Machine-learning estimates, not calculations

Formula & Symmetry & Case & Theory & Remark & Result \\
\hline
2H-AlN & - & vacancy on the nitrogen site paired with a Na_i interstitial & ML-HSE06 & shallow levels aren't counted & energy of the +2/+1 transition above the valence band top 3.21 eV \\
zinc-blende GaAs & - & Ti occupying one Ga site adjacent to a single Si atom replacing Ga & estimated HSE06 & - & energy lowering upon pairing, Si_Ga(+1) + Ti_Ga(0) → Si_Ga–Ti_Ga(+1) 0 eV \\
4H-SiC & P63mc & 1NN complex of a single O atom replacing C with substitutional Sc on the Si site & estimated HSE06 & - & stabilization energy of the pair in O_C(0) + Sc_Si(-1) → O_C–Sc_Si(-1) 1.57 eV \\
SiGe, ordered as zinc blende (the real alloy is random) & - & P occupying one Si site and an extra C atom between lattice sites on neighbouring sites & ML-estimated HSE06 & - & binding energy with the Fermi level at the conduction band's bottom 1.18 eV \\
monoclinic HfO2 & - & La on Hf's site next to interstitial O & ML-estimated HSE06 & shallow levels aren't counted & +1/0 charge-state transition energy above the VBM 1.22 eV \\
wurtzite ZnO & - & Na_i defect paired with Si occupying one O site at nearest-neighbour distance & ML-estimated HSE06 & shallow levels aren't counted & ε(+5/+3) referenced to the valence band edge 0.14 eV \\
θ-Al2O3 & C2/m & nearest-neighbor pair of molybdenum on the aluminum site and cadmium at an aluminum site & ML-estimated HSE06 & - & binding energy (positive if they attract) (between neutral defects) 3.4 eV \\
rutile TiO2 & - & nearest-neighbor pair of a Si atom occupying a Ti site and Br at an O site & estimated HSE06 & - & binding energy associated with Br_O(+3) + Si_Ti(+1) → Br_O–Si_Ti(+4) 0.39 eV \\
C & - & interstitial Ag atom in the +1 charge state, diamond-cubic & ML-predicted r2SCAN & - & migration barrier 2.28 eV \\
bixbyite In2O3 & Ia-3, No. 206 & complex of a Na atom occupying an In lattice site and vanadium at an interstitial site & ML-predicted HSE06 & shallow levels aren't counted & (2+/1+) charge transition level above the VBM 0.28 eV \\
α-quartz SiO2 & - & Sn-on-Si substitution next to Be at a site normally held by Si & estimated HSE06 & - & complex binding energy, Be_Si(-2) + Sn_Si(0) → Be_Si–Sn_Si(-2) 0.3 eV \\
β-Si3N4 & - & Fe_i interstitial beside C at a N site & surrogate HSE06 & - & charge-conserving binding energy for C_N(+1) + Fe_i(+1) → C_N–Fe_i(+2) 1.13 eV \\
hexagonal La2O3 & - & interstitial Ag, q = +2 & ML-HSE06 & - & rate-limiting migration barrier 1.07 eV \\
hafnon, HfSiO4 & - & Ga-on-O substitution directly beside one F atom in an interstitial position & ML-predicted HSE06 & - & binding energy (attraction positive) for Ga_O(-3) + F_i(-1) → Ga_O–F_i(-4) -0.33 eV \\
monoclinic ZrO2 & P21/c & substitutional scandium on the zirconium sublattice paired with tungsten at a zirconium site & estimated HSE06 & - & E_B (neutral) 3.23 eV \\
bulk hexagonal BN & - & Si at a B site beside C at a B site & ML-estimated HSE06 & shallow levels aren't counted & 0/-1 level relative to the VBM 4.79 eV \\
wurtzite GaN & P63mc & interstitial Ga next to interstitial Li & estimated HSE06 & shallow levels aren't counted & position of the +2/0 level above the VBM 2.95 eV \\
CaF2 & Fm-3m & interstitial Cu atoms in the 0 charge state, fluorite-type & estimated r2SCAN & - & kinetic barrier to long-range diffusion 0.98 eV \\
Hf0.5Zr0.5O2 in hafnia's polar orthorhombic form, with Hf and Zr in alternate (001) planes & - & nearest-neighbor pair of Si substituting for Zr and Al on the Hf site & ML-predicted HSE06 & - & energy lowering upon pairing, Al_Hf(0) + Si_Zr(+1) → Al_Hf–Si_Zr(+1) 0.59 eV \\
crystalline InGaZnO4, with Ga and Zn ordered in rows & - & single Be atom replacing Ga immediately neighbouring the La-on-Ga substitution & ML-HSE06 & - & neutral-state association energy 0.68 eV \\
zinc-blende GaSb & - & O interstitial adjacent to the As-on-Ga substitution & surrogate HSE06 & - & equilibrium binding energy at mid-gap 0.23 eV \\
bulk 2H-WSe2 & - & Be substituting for W next to interstitial H & ML-predicted HSE06 & shallow levels aren't counted & -1/-2 charge-state transition energy above the VBM 0.74 eV \\
tetragonal SrTiO3 & I4/mcm & interstitial Be as a nearest neighbour of Sc on the Ti sublattice & surrogate HSE06 & - & reaction energy gain for Sc_Ti(-1) + Be_i(+2) → Sc_Ti–Be_i(+1) 0 eV \\
silicon & - & Bi occupying one Si site in the first coordination shell of one Li atom in an interstitial position & estimated HSE06 & shallow levels aren't counted & ε(+2/+1) measured down from the conduction band edge 0.36 eV \\
bixbyite Y2O3 & - & Cd on Y's site next to Zr on Y's site & surrogate HSE06 & - & binding energy of the neutral pair 4.59 eV \\
germanium & - & Be atom at an interstitial site beside Zn replacing a Ge atom & ML-predicted HSE06 & - & neutral complex dissociation energy 2.35 eV \\
bulk 2H-MoS2 & - & complex of phosphorus substituting for sulfur and yttrium at a molybdenum site & ML-HSE06 & shallow levels aren't counted & -2/-3 charge-state transition energy above the VBM 1.13 eV \\
rock-salt MgO & - & Ge at a site normally held by Mg paired with the Sr_Mg substitutional defect at nearest-neighbour distance & estimated HSE06 & - & binding energy (positive if they attract) (Fermi level at the valence band's top) 0 eV \\
Si2N2O & Cmc21 & As on N's site next to O on N's site & surrogate HSE06 & - & binding energy (positive if they attract) (As_N(0) + O_N(+1) → As_N–O_N(+1)) 0.33 eV \\
monoclinic Ga2O3 & - & extra, interstitial beryllium atom paired with a gallium atom at an interstitial site & ML-predicted HSE06 & - & binding energy with pair and constituents neutral 0.72 eV \\